ML estimates for real and hypothetical materials (not calculations)

We ran ML-r²SCAN with HSE06's shift on Si38.5Zr2.9O10N48.6 glass (remark: a learned potential made the glass; this method failed a lab check) and found that its predicted E_g (Tauc) is 3.7 eV.
We ran ML-DFT-r2SCAN on V5C3N3 [#12] and found that its predicted bandgap is 0.0 eV.
When the (021) surface of Sr3Zr2O6 [Cmc21] is calculated with an ML model of the study of adsorption in HSE06 (starting from r²SCAN's structures), the OH adsorption energy (HSE06) is -2.4 eV.
When Ta2V3W [#166] is calculated with ML-DFT-r2SCAN, the average linear thermal expansivity at T = 300 K is 5 ppm/K.
We ran an ML model of the study of adsorption in HSE06+D4 (starting from r²SCAN's structures) on a (001)-oriented surface of Cs3La6Ta3B2O24 [#23] and found that its HSE06-D4 E_ad of F is 1.1 eV.
We ran ML-DFT-r2SCAN on a (110)-oriented surface of In2CrO6 [#136] and found that its IP is 7.0 eV.
When 1L-ZrS3 contacted by ZrSiS is calculated with ML-r²SCAN+rVV10 with HSE06 band edges (remark: this method failed a lab check), the Schottky barrier height for electrons is 0.2 eV.
We ran ML-DFT-r2SCAN on a (041)-oriented surface of NbFe4B2 [#65] and found that its E_vac − E_F is 4.5 eV.
We ran ML-DFT-r2SCAN on Ba4AuGa [#123] and found that its electron-phonon resistivity at 300 K is 74 μΩ-cm.
We ran ML-r²SCAN+U on the (0001) surface of ZnHfBr6 [R-3] and found that its IP is 7.4 eV.
When Fe replacing Cd (FeCd) in FrCsK4Cd2H10 [#2] is calculated with an ML model of the study of a defect (r²SCAN, against HSE06's band edges) (remark: further charges may be stable), the defect formation energy E_f (E_F at midgap, most favorable chemical potentials) is 1.4 eV.
When Cu with As in solid solution (400 K) is calculated with ML-DFT-r2SCAN, the GB segregation free energy is -0.6 eV.
We ran ML-DFT-HSE06 on CaSiP2 [Fdd2] and found that its predicted bandgap is 1.9 eV.
When LiNb3O8 [P21/c] is calculated with ML-DFT-HSE06, the predicted bandgap is 4.6 eV.
When La2UO6 [#13] is calculated with ML-DFT-HSE06, the predicted bandgap is 3.5 eV.
When Sc3Au3O2F14 [P21/m] is calculated with ML-r²SCAN+U, the heat of formation is -2.7 eV per atom.
When Zr2Si/InGaAs2(001) is calculated with ML-r²SCAN with HSE06 band edges (remark: this method failed a lab check), the Schottky barrier height for electrons is -0.1 eV.
When a Nb2AlC(0001)/monoclinic Ga2O3(100) stack is calculated with ML-r²SCAN+rVV10 with HSE06 band edges (remark: this method failed a lab check), the Schottky barrier height for electrons is 0.0 eV.
We ran ML-r²SCAN+rVV10 on 1L-SnO contacted by Ca2N and found that its unrelaxed work of separation W_sep is 1.3 J m-2.
We ran ML-r²SCAN+rVV10 with HSE06 band edges on CdBr2(0001) [4H polytype] covered by InI(111) and found that its valence band offset E_v(InI) − E_v(CdBr2) is 3.2 eV.
When Ba2Zn3F12 [#2] is calculated with ML-DFT-HSE06, the ε_∞ is 3.8.
When Ba2LaCu6 [#191] is calculated with ML-DFT-r2SCAN, the predicted bandgap is 0.0 eV.
We ran ML-r²SCAN with hybrid band edges on amorphous Al0.6Y0.4O0.91N0.39 deposited on 4H-SiC (remark: a learned potential made the glass; this method failed a lab check) and found that its conduction band offset E_c(Al0.6Y0.4O0.91N0.39) − E_c(4H-SiC) is 0.4 eV.
When the junction between In0.4375Ga0.5625As0.75P0.25 and GaP0.4375As0.5625, pseudomorphic on Si0.125Ge0.875(001) is calculated with ML-HSE06+SOC (remark: this method failed a lab check), the valence band offset E_v(In0.4375Ga0.5625As0.75P0.25) − E_v(GaAs0.5625P0.4375) is 0.2 eV.
We ran ML-r²SCAN+U on SrMnO4 [#14] (remark: without LO-TO splitting) and found that its highest phonon wavenumber at q = 0 (without LO–TO splitting) is 933 cm^-1.
When amorphous SiMgO3 deposited on GaN is calculated with ML-r²SCAN with hybrid band edges (remark: a learned potential made the glass; this method failed a lab check), the conduction band offset E_c(SiMgO3) − E_c(GaN) is 3.0 eV.
When TiTaP [#62] is calculated with ML-DFT-r2SCAN, the electron-phonon resistivity at 300 K is 37 μΩ-cm.
We ran ML-DFT-r2SCAN on Si25.7B17.1O17.1N40 glass (remark: a learned potential made the glass) and found that its DC dielectric constant is 6.3.
When AgTc on amorphous ZrO2 with 7 O/nm² between them is calculated with ML-DFT-r2SCAN (remark: a learned potential made the glass; this method failed a lab check), the gate electrode EWF is 5.1 eV.
We ran ML-r²SCAN+rVV10 on a (001)-oriented surface of CaAc3AlZnSe8 [#107] (from the bulk band edges) and found that its IP is 5.3 eV.
When C15H16N2O5 [#4] is calculated with ML-r²SCAN+rVV10, the effective mass of a hole (m*_h) is 11 m_0.
When Al-Ti-Mg-O glass (cation ratio Al:Ti:Mg = 55:32:13) is calculated with ML-r²SCAN+rVV10 (remark: a learned potential made the glass), the formation energy per atom is -3.2 eV per atom.